ML-DFT-PBEsol predicts that Th2CF2 [#191] has a total magnetic moment per atom of 0.000 μB per atom.
ML-r²SCAN+rVV10 predicts that iridium triphosphide (110) [Im-3] covered by hafnium oxide (010) [Pbca] has a shortest interatomic distance across the interface of 1.75 Å.